Estimates for ideal, clean interfaces

Compound & Method & Remark & Work of separation [J/m^2] \\
\hline
monoclinic Sr₂Ru₃O₁₀(101̄) with a cubic Pd₃Sn(100) overlayer & ML-estimated r2SCAN+rVV10 & - & 1.96 \\
La(111) coating on HfSiO₄(100) & ML-estimated r2SCAN+rVV10 & this method failed a lab check: a work of adhesion's change between two substrates & 1.45 \\
Ruddlesden-Popper Ba₂ZrS₄(001) with an orthorhombic ScGe(010) overlayer & ML-estimated r2SCAN+rVV10 & this method failed a lab check: work of separation & 0.93 \\
cubic TiNiSn(110) with a monoclinic Co₂Al₉(001) overlayer & ML-estimated r2SCAN+rVV10 & this method failed a lab check: work of separation & 3.08 \\
tetragonal CuAlS₂(110) with a cubic Nb₃Sn(110) overlayer & ML-estimated r2SCAN+rVV10 & this method failed a lab check: work of separation & 2.78 \\
Fd-3m NdMg2(110) on I4/mcm Ba3SiO5(112) & ML-estimated r2SCAN+rVV10 & this method failed a lab check: work of separation & 0.97 \\
hexagonal Sr(0001) with a cubic ScSe(100) overlayer & ML-estimated r2SCAN+rVV10 & - & 0.98 \\
tetragonal Ba₃TiS₅(001) with a tetragonal BiOI(001) overlayer & ML-estimated r2SCAN+rVV10 & - & 0.35 \\